{"formula": "amorphous germanium-antimony-selenium (35 at.% Ge, 31 at.% Sb and 34 at.% Se)", "xc": "ML-r2SCAN+rVV10", "remark": "a learned potential made the glass", "density ρ [g/cm³]": 5.30}
{"formula": "CaLuSi₂", "sg": "Pmmn, orthorhombic", "xc": "ML-DFT (r2SCAN)", "ωp [eV]": 3.06}